{"compound": "interface of AlAs0.0625P0.6875Sb0.25 with Si0.9375Sn0.0625 grown on GaAs(001)", "method": "ML-HSE06 with spin–orbit coupling", "remark": "this method failed a lab check", "electron barrier from the first layer into the second [eV]": -0.30}
{"compound": "rhombohedral Cd3Al2Te6", "space_group": "R3, rhombohedral", "method": "ML-r2SCAN+rVV10", "shear modulus [GPa]": 15.0}
{"compound": "V2FeSi2Ru", "space_group": "Amm2", "method": "ML-r2SCAN", "estimated band gap [eV]": 0.00}
{"compound": "CaZrO3", "space_group": "Pnma", "method": "ML-r2SCAN", "electronic permittivity": 4.28}
{"compound": "In2AsP(001)/Ni3Ge interface", "method": "ML-r2SCAN", "interface energy [J/m²]": 0.84}
{"compound": "Ca3Al3SnRh3O14", "space_group": "R-3c", "system": "at 300 K", "method": "ML-r2SCAN", "isotopically pure lattice thermal conductivity [W/(m K)]": 5.6}
{"compound": "amorphous Zr62Hf16Ti13Mg9 oxide", "method": "ML-r2SCAN", "remark": "a learned potential made the glass", "static dielectric constant": 22.8}
{"compound": "interface of Zn0.0625Cd0.9375Te with Hg0.375Cd0.625S0.25Te0.75 grown on CdTe(001)", "method": "ML-HSE06 with spin–orbit coupling", "remark": "this method failed a lab check", "hole barrier from the first layer into the second [eV]": -0.12}
{"compound": "orthorhombic Ti(CN2)2", "space_group": "Pbcn, orthorhombic", "method": "ML-DD-r2SCANH with spin-orbit coupling", "estimated band gap [eV]": 2.77}
{"compound": "monoclinic Hg3AsIBr2", "space_group": "Pm, monoclinic", "method": "ML-r2SCAN+rVV10", "mean electron effective mass [m_e]": 0.172}
{"compound": "tetragonal TbTi2Mn4In4Ni3(001)", "space_group": "I-4m2, tetragonal", "method": "an ML model of the study of adsorption in HSE06+D4 (starting from r2SCAN's structures)", "adsorption energy of N by HSE06+D4 [eV]": -1.08}
{"compound": "orthorhombic TmCoN2(100)", "space_group": "Amm2, orthorhombic", "method": "an ML model of the study of adsorption in HSE06+D4 (starting from r2SCAN's structures)", "adsorption energy of S by HSE06+D4 [eV]": -1.47}
{"compound": "face-centered cubic Pd", "system": "isolated Rh impurity", "method": "ML-r2SCAN", "heat of solution from its element [eV]": 0.22}
{"compound": "amorphous Ta49Co29Y22 oxide", "method": "ML-r2SCAN+rVV10", "remark": "a learned potential made the glass", "Young's modulus [GPa]": 100}
{"compound": "triclinic Cu2Ni2O5", "space_group": "P-1, triclinic", "method": "ML-r2SCAN+U", "remark": "without LO-TO splitting", "highest zone-center phonon frequency [cm-1]": 632}
{"compound": "interface of InP with In0.6875Al0.0625Ga0.25As grown on GaSb(110)", "method": "ML-HSE06 with spin–orbit coupling", "remark": "this method failed a lab check", "electron barrier from the first layer into the second [eV]": -0.29}
{"compound": "orthorhombic FeNiB4(010)", "space_group": "Pbam, orthorhombic", "method": "ML-r2SCAN", "surface energy [J/m2]": 2.39}
{"compound": "monoclinic AlZr2Se4", "space_group": "P2/m, monoclinic", "method": "ML-r2SCAN+rVV10", "shear modulus [GPa]": 34.5}
{"compound": "Ca2YAgSe4", "space_group": "P2/m", "method": "ML-r2SCAN+rVV10", "remark": "without LO-TO splitting", "highest zone-center phonon frequency [cm-1]": 241}
{"compound": "TlAl3O6", "space_group": "Ia-3", "system": "O migration by the vacancy mechanism, charge: -2, path: the easiest", "method": "ML-HSE06 on a learned potential's paths", "migration barrier [eV]": 0.96}
{"compound": "orthorhombic SrB2O4", "space_group": "Pbcn, orthorhombic", "system": "Pd substitutional on O", "method": "ML-HSE06", "remark": "further charges may be stable", "transition level above valence band (+1/0) [eV]": 2.72}
{"compound": "rhombohedral Zr2NiPd", "space_group": "R3m, rhombohedral", "method": "ML-r2SCAN", "formation energy [eV/atom]": -0.50}
{"compound": "SbO2(OH)·H2O", "space_group": "Pc", "system": "(100) surface, from the bulk band edges", "method": "ML-HSE06", "ionization energy [eV]": 8.83}
{"compound": "trigonal MgNi2P2(10-11)", "space_group": "P-3m1, trigonal", "method": "an ML model of the study of adsorption in HSE06 (starting from r2SCAN's structures)", "adsorption energy of O by HSE06 [eV]": 0.15}
{"compound": "amorphous Si61Al39 oxynitride with 46% N", "method": "ML-r2SCAN+rVV10", "remark": "a learned potential made the glass", "Young's modulus [GPa]": 172}
{"compound": "LaGa2(10-12)/YAlO3(001), coincidence cell 2", "method": "ML-r2SCAN+rVV10", "remark": "this method failed a lab check", "work of separation [J/m²]": 1.53}
{"compound": "amorphous Ta–Zn–O (21.6 at.% Ta, 12.2 at.% Zn and 66.2 at.% O)", "method": "ML-r2SCAN with HSE06's shift", "remark": "a learned potential made the glass; this method failed a lab check", "estimated Tauc gap [eV]": 4.71}
{"compound": "orthorhombic Cu2CdSiTe2Se2", "space_group": "Fmm2, orthorhombic", "system": "P substitutional on Si", "method": "ML-HSE06", "remark": "further charges may be stable", "transition level above valence band (0/-1) [eV]": 1.02}
{"compound": "interface of β-Al0.5In0.5GaO3 with β-In0.25Ga1.75O3 grown on β-Al0.25Ga1.75O3(010)", "method": "an ML model of a dielectric-dependent hybrid with spin–orbit coupling", "remark": "this method failed a lab check", "hole barrier from the first layer into the second [eV]": 0.26}
{"compound": "orthorhombic GaNi2Ag9Au3(013)", "space_group": "P212121, orthorhombic", "method": "ML-r2SCAN", "work function [eV]": 4.59}
{"compound": "trigonal Sr3La2Sc2Ti3Te3O24", "space_group": "P312, trigonal", "system": "evaluated at temperature T = 300 K", "method": "ML-r2SCAN", "isotopically pure lattice thermal conductivity [W/(m K)]": 2.80}
{"compound": "rhombohedral Cu3SnN3(11-20)", "space_group": "R-3, rhombohedral", "method": "ML-r2SCAN+rVV10", "surface energy [J/m2]": 1.01}